Properties predicted by machine learning for known or invented materials (not calculations)

Rh3Ga(1 0 0) slab (Pm-3n) by an ML model of the study of adsorption in HSE06 (starting from r2SCAN's structures) => HSE06 adsorption energy of H -0.7 eV
Fe2MoSi(1 1 0) slab (Fm-3m) by ML-RPBE => H adsorption energy (RPBE) -0.6 eV
TiAgAs2 (P4/mmm), (102) surface by ML-RPBE => N adsorption energy (RPBE) 0.3 eV
CuTi2O5(0 4 1) slab (Cmcm) by ML-r2SCAN => NH3 adsorption energy (r2SCAN) -1.1 eV